Machine-learning estimates for possibly hypothetical materials:

tetragonal Ba1 Na2 O7 Pa2 in I4/mmm, #139
functional: ML-r2SCAN meta-GGA
effective mass of a hole (m*h): 1.8 m_0

tetragonal Al14 V1 in P4₂/mnm, #136, (100) slab
functional: ML-r2SCAN meta-GGA
work function: 4.2 eV

CaPtGa in Pnma, (101) surface
functional: ML-r2SCAN meta-GGA
r²SCAN ΔE_ads(H): -0.4 eV

RbLaMg2ZnCd4P6 in C2/c
functional: ML-r2SCAN meta-GGA
shear modulus G: 29 GPa

R-3m LiPb(11-20) on P42/mnm ZnSb2O6(100)
functional: ML-r2SCAN+rVV10 with HSE06 band edges
remark: this method failed a lab check
n-type Schottky barrier height: -0.5 eV

trigonal Al21 As14 Ba1 Ge7 Sb9 Sn8 in P-3m1, #164, (0001) slab
functional: ML-r2SCAN meta-GGA
surface formation energy: 0.6 J/m2

cubic Co1 Ge1 Ru1 Ti1 in F-43m, #216
functional: ML-r2SCAN meta-GGA
bulk modulus B0: 213 GPa

aluminum nitride (0001)/ScRe₂ interface
functional: ML-r2SCAN with HSE06 band edges
remark: this method failed a lab check
n-type Schottky barrier height: 2.8 eV

triclinic C₃₁H₄₁ClCuN₅O in P1, #1
functional: ML-r2SCAN+rVV10
electron band mass: 10 m_0

hexagonal Ag1 Ge1 S7 Y3 in P6₃, #173
functional: ML-HSE06 hybrid DFT
electronic part of the relative permittivity (εel): 6.6

tetragonal Pt8 Zn1 in I4/mmm, #139, (109) slab
functional: ML-r2SCAN+rVV10
work function: 5.6 eV

aluminum nitride (000-1)/yttrium monosulfide interface
functional: ML-r2SCAN meta-GGA
interface energy per unit area: 1.3 J/m2

triclinic Al1 Ga1 Mn1 Te4 in P-1, #2
functional: ML-r2SCAN and r2SCAN+rVV10
electronic part of the relative permittivity (εel): 7.9

In₀.₃₇₅Ga₀.₆₂₅As₀.₄₃₇₅Sb₀.₅₆₂₅/InP₁₋ₓSbₓ (x = 0.3125) heterostructure, pseudomorphic on In₀.₁₂₅Al₀.₈₇₅Sb(001)
functional: ML-HSE06 + SOC
remark: this method failed a lab check
valence band offset ΔEv (positive if lower in InP₀.₆₈₇₅Sb₀.₃₁₂₅): 0.3 eV

tetragonal Ag1 Ga1 S4 Si1 in I-4, #82, point defect F_{S}
functional: ML-r2SCAN with HSE06 band edges
remark: further charges may be stable
(0/-1) CTL above the VBM: 2.2 eV

a-Y₂O₃-TiO₂-HfO₂-ZrO₂ (25.8 mol% Y₂O₃, 22.6 mol% HfO₂ and 20.1 mol% ZrO₂, balance TiO₂)
functional: ML-r2SCAN+rVV10
remark: a learned potential made the glass
mass per unit volume: 5.8 g/cm^3

hexagonal hafnium metal in P6₃/mmc, #194, Ba at infinite dilution
functional: ML-r2SCAN meta-GGA
ΔH_sol (elemental solute reference): 3.1 eV

orthorhombic Ba2 Mg1 Si3 in Fmmm, #69
functional: ML-r2SCAN meta-GGA
ΔEf: -0.4 eV/atom

CdGa10O16 in R3m, (11-20) surface
functional: ML-r2SCAN meta-GGA
IP: 6.8 eV

rhombohedral Ni8 Sc1 Y3 in R3m, #160
functional: ML-r2SCAN meta-GGA
remark: without LO-TO splitting
top zone-centre optical mode: 293 cm^-1

orthorhombic Hf4 N6 Sr1 in Cmcm, #63
functional: ML-r2SCAN meta-GGA
bulk modulus B0: 201 GPa

orthorhombic Ba1 Mn1 Se3 Zn1 in Cmcm, #63
functional: ML-r2SCAN+rVV10
predicted band gap Eg: 1.6 eV

bismuth scandate/SrₓCa₁₋ₓHfO₃ (x = 0.5) heterostructure, pseudomorphic on KNbO₃(001)
functional: an ML model of a dielectric-dependent hybrid + SOC
remark: this method failed a lab check
valence band offset ΔEv (positive if lower in Sr₀.₅Ca₀.₅HfO₃): 1.3 eV

hexagonal carbon in P6₃/mmc, #194, Zn at infinite dilution
functional: ML-r2SCAN+rVV10
ΔH_sol (elemental solute reference): 7.0 eV